Estimates, from a fitted model

# ML-estimated fundamental band gap [eV]
K0.8Cs0.2Cl: 8.14
Sr3Hf2Ta3Te3Se6: 0.50
Ba$_{0.6}$Be$_{0.4}$H$_2$: 3.68
Al$_5$Sb$_{1.2}$As$_{1.8}$Te$_3$: 1.63
Mg$_{0.98}$Sr$_{0.02}$Ta$_2$O$_6$: 4.25
Ba2ScTaS0.1O5.9: 4.13
GdRbSe$_4$: 1.66
Cs$_3$Bi$_{1.39}$Sb$_{0.61}$Br$_9$: 2.44
Nd$_5$O$_4$(TeO$_3$)$_2$Cl$_3$: 3.85
SmAgS$_2$: 2.17
Co$_{0.96}$Ni$_{0.04}$C$_2$S$_2$N$_2$: 3.10
Ba2CoAg2(SeTe)2: 1.05
Cd$_2$NF$_{0.94}$O$_{0.06}$: 2.44
NiNbNO$_2$ (Pnma, No. 62): 1.58
GdBi$_{1.94}$B$_{0.06}$BrO$_4$: 2.36
Tl$_2$Ga$_3$CuSe$_6$: 1.63